Crystal & Space group & System & Functional & Remark & Result \\
\hline
monolayer HfS2 on Ir(111) & - & - & ML-r²SCAN+rVV10 with HSE06 band edges & this method failed a lab check & n-type Schottky barrier height 0.58 eV \\
Na$_{0.5}$Ag$_{0.5}$Ta$_{0.5}$Nb$_{0.5}$O$_3$/PbGeO$_3$, (001) orientation, at the in-plane lattice constant of PbGeO$_3$ & - & - & an ML model of a dielectric-dependent hybrid with spin–orbit coupling & this method failed a lab check & conduction band offset of the second layer with respect to the first layer -1.82 eV \\
orthorhombic ordered Ba$_{0.5}$Ca$_{0.5}$O & Pnma & - & ML-HSE06 hybrid DFT & - & electronic contribution to the dielectric constant 3.59 \\
Mn4Ni5Si3 & Pbam & - & ML-r2SCAN meta-GGA & - & shear modulus μ 85 GPa \\
interface between Ti$_5$Sn$_3$ and ZnTe(001) & - & - & ML-r2SCAN meta-GGA & - & interfacial energy σ 0.43 J m⁻² \\
Rb2Zn2Pb & P42/mnm & Zn and Pb on each other's sites, charge: 0 & ML-r2SCAN meta-GGA & - & total energy change on exchanging the positions of two nearby atoms 0.86 eV \\
Ni3Ga on ZnTe(001) & - & - & ML-r²SCAN with HSE06 band edges & this method failed a lab check & n-type Schottky barrier height 1.34 eV \\
BaLiZn4SiPt2 & Pnma & - & ML-r2SCAN meta-GGA & - & shear modulus μ 30.4 GPa \\
interface between Be$_4$B and 6H-SiC(000-1) & - & - & ML-r²SCAN with HSE06 band edges & this method failed a lab check & n-type Schottky barrier height 1.68 eV \\
tetragonal Li-Eu-Mg compound LiEu$_2$Mg & P4/mmm & - & ML-r²SCAN+rVV10 & - & ħω_p 2.53 eV \\
trigonal niobium indium carbide Nb$_2$In$_2$C & P-3m1 & - & ML-r2SCAN meta-GGA & - & shear modulus μ 66 GPa \\
largely disordered Zr$_3$Sn/Al$_2$O$_3$, interfacial oxygen 7 nm⁻² & - & - & ML-r2SCAN meta-GGA & a learned potential made the glass; this method failed a lab check & EWF 3.62 eV \\
orthorhombic chromium zinc oxide Cr$_3$ZnO & Cmcm & - & ML-r2SCAN meta-GGA & - & ρ(300 K) 76 μΩ·cm \\
monoclinic K$_2$Y$_2$Zn$_2$In$_2$Se$_9$ & Cm & O$_{Se}$ defect, in the growth regime where the defect forms most readily & ML-r²SCAN+rVV10 with HSE06 band edges & further charges may be stable & defect formation energy at mid-gap 0.79 eV \\
P63/mmc PtSb(10-10) on I-42m Cu2CdSnTe4(001) & - & - & ML-r²SCAN+rVV10 with HSE06 band edges & this method failed a lab check & n-type Schottky barrier height 0.23 eV \\
monoclinic Sr$_4$Ca$_2$B$_{12}$Pd$_2$O$_{27}$ & C2/c & - & ML-r2SCAN meta-GGA & - & heat of formation -2.65 eV per atom \\